Surrogate-model predictions

compound & theory & remark & work of separation [J/m²] \\
\hline
Cu(001) in contact with VB(111) & surrogate r2SCAN+rVV10 & this method has passed no lab check, and failed one on pairs that react & 3.8 \\
cubic HfN(100) on orthorhombic LaScO$_3$(100) & surrogate r2SCAN+rVV10 & this method failed a lab check: work of separation & 2 \\
cubic LaN(100) on cubic CaO(100) & surrogate r2SCAN+rVV10 & - & 0.6 \\
I-42d ZnGeAs2(100) on Pmc21 AlInN2(100) [wurtzite (11-20)] & surrogate r2SCAN+rVV10 & - & 1.5 \\